Estimates for ideal, clean interfaces

CuS₂(110)/Cu₃TaSe₄(110) junction
functional: surrogate r2SCAN+rVV10
remark: this method failed a lab check: work of separation
interfacial work of separation: 0.89 J m⁻²

I41/amd LuVO4(110) on P4/mmm Ca3BN3(110)
functional: surrogate r2SCAN+rVV10
interfacial work of separation: 0.91 J m⁻²